# A fitted model's guesses for known or invented materials

When tetragonal Co2Ni4Ga2N [P4/mmm, No. 123] is calculated with ML-r2SCAN, the elastic constant (C66) is 67.8 GPa. When orthorhombic TmPdSi [Imm2, No. 44] is calculated with ML-r2SCAN, the elastic constant (C66) is 56.0 GPa. We ran ML-r2SCAN on monoclinic Ba3ZrO5 [C2/m, No. 12] and found that its elastic constant (C66) is 35.6 GPa. When triclinic LiPbC2BrO8 [P-1, No. 2] is calculated with ML-r2SCAN+rVV10, the elastic constant (C66) is 19.2 GPa. We ran ML-r2SCAN+rVV10 and r2SCAN on monoclinic W2OS3 [Pm, No. 6] and found that its elastic constant (C66) is 84.5 GPa. We ran ML-r2SCAN on tetragonal Zn3Mo3IrPd3Au3 [P4mm, No. 99] and found that its elastic constant (C66) is 42.7 GPa. When orthorhombic YRh2Ir [Cmcm, No. 63] is calculated with ML-r2SCAN, the elastic constant (C66) is 67.5 GPa. When Sr5Ca5Ge2 [C2/m] is calculated with ML-r2SCAN, the elastic constant (C66) is 13.9 GPa.